Rough figures, taken from calculations and perturbed at random

Task: estimate the approximate HSE06 result for F on N's site next to Mg on Ga's site in wurtzite GaN.
Answer: association energy for F_N(+2) + Mg_Ga(-1) → F_N–Mg_Ga(+1) 1.23 eV

Q: What does approximate HSE06 give for a vacancy left by a missing Y atom as a nearest neighbour of the N-on-O substitution in C-type Y2O3 (remark: N_O–v_Y(-4) may not be converged)?
A: The energy gain upon N_O(-1) + v_Y(-3) → N_O–v_Y(-4) is -1.76 eV.

Task: estimate the approximate HSE06 result for the H interstitial in the first coordination shell of C substituting for B in bulk hexagonal BN.
Answer: binding energy with pair and constituents neutral 3.52 eV

Q: What does approximate HSE06 give for Ca on Hf's site next to S on O's site in monoclinic HfO2 (space group P21/c)?
A: The fixed-charge binding energy for Ca_Hf(-2) + S_O(+2) → Ca_Hf–S_O(0) is 1.89 eV.

Task: estimate the approximate HSE06 result for the Al_In-Mg_In complex in bixbyite In2O3 (space group Ia-3) (remark: the host may rearrange around Al_In–Mg_In(+2); the host may rearrange around Mg_In(+1)).
Answer: binding energy (positive if they attract) (Al_In(+1) + Mg_In(+1) → Al_In–Mg_In(+2)) -0.36 eV

Task: estimate the approximate HSE06 result for the 1NN complex of the V_O defect with La on the Zr sublattice in monoclinic ZrO2.
Answer: complex binding energy, La_Zr(-1) + v_O(0) → La_Zr–v_O(-1) 0.03 eV

Task: estimate the approximate HSE06 result for silicon in place of one lanthanum atom paired with zirconium in place of one lanthanum atom in hexagonal La2O3 (space group P-3m1) (remark: the host may rearrange around Si_La–Zr_La(+3)).
Answer: stabilization energy of the pair in Si_La(+1) + Zr_La(+1) + h⁺ → Si_La–Zr_La(+3) 0.18 eV

Task: estimate the approximate HSE06 result for a single Sc atom replacing Mg paired with Sc substituting for Mg at nearest-neighbour distance in rock-salt MgO.
Answer: binding energy (positive if they attract) (Sc_Mg(0) + Sc_Mg(+1) → Sc_Mg–Sc_Mg(+1)) 0.76 eV